Output of a DFT surrogate:

Formula	Space group	System	Functional	Remark	Result
Ir1 Si2 Ti3	Cc	-	ML-r2SCAN	-	bulk modulus 176 GPa
Al6 Ca2 O11	Pnnm	V_Al⁰, μ_Al at the Al-rich limit	ML-r2SCAN	-	formation energy 12.14 eV
Na3VSiO4(BO3)	P21/m	-	ML-r2SCAN+U	-	mean electron effective mass 14.8 electron masses
Zn2C	Fm-3m	-	ML-r2SCAN	-	shear modulus 69 GPa
Ba6 O16 Sb1 Sn3 Sr3	R3c	-	ML-HSE06	-	estimated band gap 1.28 eV
Co2 Fe2 Mn2 Si5	P-4c2	-	ML-HSE06	-	estimated band gap 0.00 eV
As3 O16 Rb1 Zr4	P-42m	temperature: 300	ML-r2SCAN	-	mean lattice thermal conductivity with one isotope of each element at 300 K by the Boltzmann equation in r2SCAN 1.94 W/(m K)
Ca2 O10 Si2 Sn1 Ti1	P-1	Ni_Ca	ML-HSE06	further charges may be stable	transition level above valence band (+1/0) 1.15 eV
As1 In3 Se4 Zn1	P1	-	ML-r2SCAN and r2SCAN+rVV10	-	electronic permittivity 7.56
Cu5 Ge1 Sn1	P4/mmm	(3 1 2) slab	ML-r2SCAN	-	work function 4.51 eV
TiAl(101) on C-ended WC(0001) (tungsten carbide structure)	-	-	ML-r2SCAN+rVV10	this method failed a lab check	work of separation 6.34 J/m²
NbRu(111)/MgAs4(100) interface	-	-	ML-r2SCAN+rVV10 with HSE06 band edges	this method failed a lab check	electron barrier 0.79 eV
PbZr0.25Ge0.75O3/YInO3 heterojunction, strained to Sr0.5Pb0.5Zr0.75Ge0.25O3 (001)	-	-	an ML model of a dielectric-dependent hybrid + SOC	this method failed a lab check	hole barrier from the first layer into the second 0.64 eV
Ca3TeO6	P21/c	Br on O's site	ML-r2SCAN with HSE06 band edges	further charges may be stable	transition level above valence band (+1/0) 3.96 eV
La2 Mg1 Ru2	C2/c	-	ML-r2SCAN	-	formation energy -0.17 eV per atom
Br5 Se2 Zr1	C2/m	(1 0 0) slab	ML-r2SCAN+rVV10	-	ionization potential 6.64 eV
Cs3 In1 Sb2	Pnma	paired Sb-on-In and In-on-Sb antisites, charge: 0	ML-r2SCAN+rVV10	-	energy to exchange two nearby atoms 1.28 eV
F2 Mo1 O2	Cmcm	(0 0 1) slab	ML-r2SCAN+rVV10	-	ionization potential 9.29 eV
a-SiO2/a-HfO2 heterostructure with a ternary oxide interlayer of 75 cation% Ti and 25 cation% La	-	-	ML-r2SCAN	a learned potential made the glass; this method failed a lab check; the HfO2 is largely crystalline	threshold shift -0.219 V
hexagonal NbN(10-11)/InN(0001)A interface	-	-	ML-r2SCAN+rVV10	this method failed a lab check	work of separation 4.01 J/m²
Ca1 Mg1 Rh5 S8	P42/mmc	-	ML-r2SCAN	-	formation energy -0.88 eV per atom
amorphous SrO-SiO₂-TiO₂ (43 mol% SiO₂ and 10 mol% TiO₂, balance SrO)	-	-	ML-HSE06	a learned potential made the glass	estimated gap with tail states 4.86 eV
Cs1 Ir1 Na2 Sn1	P-62m	(0001) slab	ML-r2SCAN	-	surface energy 0.17 J/m²
Sn(100) on Mo2C(110) (ζ-Fe2N structure)	-	-	ML-r2SCAN+rVV10	this method failed a lab check	work of separation 2.80 J/m²